Predictions of a model fitted to DFT for materials that may not exist

formula, symmetry, case, functional, remark, result
Mg4Te3S, "Pmm2, #25", lithium incorporated on the magnesium sublattice, "an ML model of the study of a defect (r2SCAN+rVV10, against HSE06's band edges, with one trapped carrier's self-interaction removed)", further charges may be stable, "formation energy of the defect with the Fermi level at mid-gap, under growth conditions that favour it 0.22 eV"
Nd6RuO12, "R-3, #148", -, ML-HSE, 4f levels left out, estimated electronic band gap 0.86 eV
distrontium iridium tetroxide, "I-42d, #122", -, ML-HSE, -, estimated electronic band gap 1.74 eV
EuRh3In, Pm-3m, -, ML-r²SCAN, -, ΔE_f -0.42 eV atom⁻¹